Machine-learning estimates for possibly hypothetical materials (not simulated directly).

ML-r2SCAN+U run on GdCoO3 in P-4, at 300 K finished: monoisotopic lattice thermal conductivity = 6.0 W m-1 K-1
ML-r²SCAN run on Ca2MgS3 in C2/m, #12, T = 300 K finished: monoisotopic lattice thermal conductivity = 6.5 W m-1 K-1
ML-r²SCAN run on YVNi2Sn2 in Pmn21 finished: κL (avg., isotopically pure, 300 K, r2SCAN-BTE) = 6.9 W m-1 K-1
ML-r²SCAN run on Rb4Re2O9 in C2/c, #15, T = 300 K finished: monoisotopic lattice thermal conductivity = 0.51 W m-1 K-1
ML-r²SCAN run on SrThN2 in P63/mmc finished: κL (avg., isotopically pure, 300 K, r2SCAN-BTE) = 7.1 W m-1 K-1
ML-r²SCAN run on Li4BeO3 in P21212, at 300 K finished: monoisotopic lattice thermal conductivity = 7.5 W m-1 K-1
ML-r²SCAN run on LiBeTiF7 in R3, #146, T = 300 K finished: monoisotopic lattice thermal conductivity = 1.43 W m-1 K-1
ML-r²SCAN run on Ca3SnTe4 in R-3m, #166, temperature: 300 finished: κL (avg., isotopically pure, 300 K, r2SCAN-BTE) = 1.81 W m-1 K-1
ML-r²SCAN run on Ag2RbAlO4 in P-3m1, #164 finished: κL (avg., isotopically pure, 300 K, r2SCAN-BTE) = 6.9 W m-1 K-1
ML-r2SCAN+U run on VMn2GeO4 in Cm, #8, T = 300 K finished: monoisotopic lattice thermal conductivity = 4.2 W m-1 K-1
ML-r²SCAN run on Sn3Ge2RuO12 in I4/m, #87, temperature: 300 finished: κL (avg., isotopically pure, 300 K, r2SCAN-BTE) = 21.9 W m-1 K-1
ML-r²SCAN run on Hf3SnO8 in C222, #21 finished: κL (avg., isotopically pure, 300 K, r2SCAN-BTE) = 13.0 W m-1 K-1
ML-r2SCAN+rVV10 run on LaBeGeH in P3m1, #156 finished: κL (avg., isotopically pure, 300 K, r2SCAN-BTE) = 17.1 W m-1 K-1
ML-r2SCAN+U run on MgMnF5 in P-1, at 300 K finished: monoisotopic lattice thermal conductivity = 3.6 W m-1 K-1
ML-r2SCAN+rVV10 run on Ba2La2Ag2Sb2Te9 in P-1, #2, T = 300 K finished: monoisotopic lattice thermal conductivity = 0.52 W m-1 K-1
ML-r²SCAN run on Na5SiAs3 in P21/c, #14, temperature: 300 finished: κL (avg., isotopically pure, 300 K, r2SCAN-BTE) = 0.77 W m-1 K-1
ML-r²SCAN run on Cd2SnSiAs4 in I-4 finished: κL (avg., isotopically pure, 300 K, r2SCAN-BTE) = 6.5 W m-1 K-1
ML-r²SCAN run on ZnEr2SnP4 in I-42m, #121, T = 300 K finished: monoisotopic lattice thermal conductivity = 6.2 W m-1 K-1
ML-r²SCAN run on MgGa3GeP5 in I-42d finished: κL (avg., isotopically pure, 300 K, r2SCAN-BTE) = 38 W m-1 K-1
ML-r²SCAN run on Zn3Cd3Si2O10 in P63mc finished: κL (avg., isotopically pure, 300 K, r2SCAN-BTE) = 3.08 W m-1 K-1
ML-r²SCAN run on CoAl3Se6 in Cmc21, #36 finished: κL (avg., isotopically pure, 300 K, r2SCAN-BTE) = 3.06 W m-1 K-1
ML-r2SCAN+rVV10 run on In2S5 in R-3c, #167 finished: κL (avg., isotopically pure, 300 K, r2SCAN-BTE) = 2.21 W m-1 K-1
ML-r²SCAN run on La2AsPO8 in P-3m1, #164, T = 300 K finished: monoisotopic lattice thermal conductivity = 3.04 W m-1 K-1
ML-r²SCAN run on CuCdAlTe3 in C2221, #20 finished: κL (avg., isotopically pure, 300 K, r2SCAN-BTE) = 4.9 W m-1 K-1